Output of a DFT surrogate for possibly hypothetical materials (not simulated directly)

Within ML-r2SCAN, Ba$_{2}$Pd$_{3}$Mg$_{3}$ (#47) is found to have an ω$_{p}$ of 3.57 eV.
Within ML-r2SCAN+rVV10, LiHf3S6 (P-3m1) is found to have an ω$_{p}$ of 2.63 eV.
Within ML-r2SCAN, V$_{2}$NiH$_{6}$ (#139) is found to have an ω$_{p}$ of 2.75 eV.
Within ML-r2SCAN, NiRuOsIn (#216) is found to have an ω$_{p}$ of 4.42 eV.
Within ML-r2SCAN, CaCuGe$_{2}$ (#63) is found to have an ω$_{p}$ of 4.98 eV.
Within ML-r2SCAN, Ca$_{5}$YIn$_{6}$ (#71) is found to have an ω$_{p}$ of 4.55 eV.
Pd8In2Se (Immm) was studied in ML-r2SCAN, where its ω$_{p}$ equals 3.85 eV.
Mg5Zn12Al2 (C2/m) was studied in ML-r2SCAN, where its ω$_{p}$ equals 5.36 eV.